These calculated values have been blurred a little, so none is exact

AlN, Ar diffusing interstitially, neutral / approximate r2SCAN meta-GGA (remark: r2SCAN's barrier changed by +0.46 eV from the smaller supercell to the larger, so it may not be converged in the cell's size) / migration barrier (within the (0 0 1) plane): 1.85 eV
β-Si3N4, K diffusing interstitially, +1 charge state / approximate r2SCAN meta-GGA / migration barrier (along [0 0 1]): 0.16 eV
TiO2 (space group P42/mnm), Au migration by the interstitial mechanism, rutile, charge +1 / approximate HSE06 hybrid DFT / migration barrier (along [0 0 1]): 0.55 eV
α-quartz GeO2, Cr diffusing interstitially, +2 charge state, unpaired electrons: 4 / approximate r2SCAN meta-GGA / migration barrier (along [0 0 1]): 0.2 eV
GaP, Sn diffusing interstitially, neutral / approximate r2SCAN meta-GGA / migration barrier (in all three dimensions): 1.26 eV
4H-SiC, Si-vacancy-assisted migration of Si-site Bi, +1 charge state, unpaired electrons: 2 / approximate r2SCAN meta-GGA / migration barrier (within the (0 0 1) plane): 6.23 eV
zincblende ZnS, S-vacancy-assisted migration of S-site Cl, +1 charge state / approximate r2SCAN meta-GGA / migration barrier (in all three dimensions): 2.77 eV
tetragonal SrTiO3, Cu diffusing interstitially, +1 charge state / approximate HSE06 hybrid DFT / migration barrier (in all three dimensions): 1.29 eV